Calculated results with some random noise added

monoclinic ZrO2 (space group P21/c), niobium replacing a zirconium atom / approximate HSE06 / transition level below conduction band (0/-1) 0.72 eV
monoclinic HfO2 (space group P21/c), Nb_Hf substitutional defect and the Sn-on-Hf substitution on neighbouring sites / approximate HSE06 / +1/0 level below the conduction band minimum 1.92 eV